Machine-learning estimates, not calculations

## Pm$\bar{3}$n Cr$_{3}$Si(100)/P4/mmm Ba$_{2}$Nb$_{5}$O$_{9}$(001) interface
surrogate r2SCAN+rVV10 results
work of separation: 2.01 J/m²